Estimated by a model fitted to DFT

With surrogate r2SCAN+rVV10, we obtain for Pa-3 PdAs2(111) on P63/mmc Ta3AlC2(0001) a work of separation of 3.5 J m⁻².